- SnCd₆O₈ in Fm3̄m: ML-r2SCAN predicted band gap 0.6 eV
- crystalline TaRu on top of a-HfO₂, with 7 interfacial O atoms per nm²: ML-r2SCAN (remark: a learned potential made the glass; this method failed a lab check) effective work function 4.5 eV